Surrogate-model predictions for real and hypothetical materials.

When the lanthanum bismuth nitride La4BiN [No. 59] is calculated with ML-r²SCAN, the ωp is 2.61 eV.

We ran ML-r²SCAN on Sc2HfLa9 intermetallic [No. 123] and found that its ωp is 2.84 eV.

We ran ML-r²SCAN on Sc4V6Ge7P [No. 14] and found that its ωp is 1.63 eV.

When CuAsSe [P-3m1] is calculated with ML-r²SCAN, the ωp is 3.11 eV.

When Li2CAg [No. 160] is calculated with ML-r²SCAN+rVV10, the ωp is 5.51 eV.

When Ta3Mo12Co intermetallic [No. 57] is calculated with ML-r²SCAN, the ωp is 4.16 eV.

When PaCo3 [P63/mmc] is calculated with ML-r²SCAN, the ωp is 2.54 eV.

When La7GdSi7CO4 [Cmcm] is calculated with ML-r²SCAN, the ωp is 1.79 eV.

We ran ML-r²SCAN on MgCo2 intermetallic [No. 227] and found that its ωp is 5.88 eV.

We ran ML-r²SCAN on La2Mg4Al3Ge [P-4m2] and found that its ωp is 3.38 eV.

We ran ML-r²SCAN on BaCa2Ge [Cmcm] and found that its ωp is 1.06 eV.

When ScAl2FeNi intermetallic [No. 129] is calculated with ML-r²SCAN, the ωp is 3.67 eV.

When the barium gallium germanide Ba2Ga5Ge [No. 63] is calculated with ML-r²SCAN, the ωp is 2.62 eV.

When Dy2Ga3SiAgPt3 [P-4m2] is calculated with ML-r²SCAN, the ωp is 4.90 eV.

We ran ML-r²SCAN+rVV10 on Ca2IrZn intermetallic [No. 18] and found that its ωp is 3.17 eV.

We ran ML-r²SCAN on the yttrium aluminum silicide Y3Al4Si4 [No. 71] and found that its ωp is 4.35 eV.